Predictions of a model fitted to DFT for real and hypothetical materials (not first-principles results):

Calculations on cubic HfZrMoPd(310) surface [F-43m] with ML-r2SCAN yield a r2SCAN Ead(NH3) of -1.16 eV. Calculations on orthorhombic ZrNiRhIr(001) surface [Pmmm] with ML-RPBE yield an E_ads(O) from RPBE of -0.46 eV. With ML-RPBE, we obtain for monoclinic Mg3MoO6(100) surface [P2_1/c] a CO adsorption energy using the revised PBE functional of Hammer, Hansen and Nørskov of -0.50 eV. Calculations on the (110) surface of TlAlTe2 [I4/mcm] with ML-RPBE yield an E_ads(S) from RPBE of 0.50 eV. With an ML model of the study of adsorption in HSE06+D4 (starting from r2SCAN's structures), we obtain for the (10-11) surface of ScVGe [R-3m] an E_ads of OH (HSE06+D4) of -2.59 eV. Calculations on cubic Mo3Mg(111) surface [Pm-3n] with ML-RPBE yield an E_ads(C) from RPBE of 1.06 eV. With an ML model of the study of adsorption in HSE06+D4 (starting from r2SCAN's structures), we obtain for orthorhombic PbUS4(100) surface [Pbcm] an E_ads of OH (HSE06+D4) of 0.99 eV. With ML-RPBE, we obtain for monoclinic Dy2Rh3Si5(201) surface [C2/c] an E_ads(H) from RPBE of -0.25 eV. Calculations on triclinic AuMo3Se4(010) surface [P-1] with an ML model of the study of adsorption in HSE06+D4 (starting from r2SCAN's structures) yield an E_ads of OH (HSE06+D4) of 0.55 eV. With ML-RPBE, we obtain for tetragonal V2MoCo(110) surface [P4/mmm] an E_ads(N) from RPBE of -2.04 eV. With an ML model of the study of adsorption in HSE06 (starting from r2SCAN's structures), we obtain for orthorhombic BaRh5Si2(103) surface [Immm] an E_ads of CO (HSE06) of -2.52 eV. Calculations on γ-(NH4)2SiF6(21-30) surface with ML-RPBE yield an E_ads(O) from RPBE of 2.95 eV.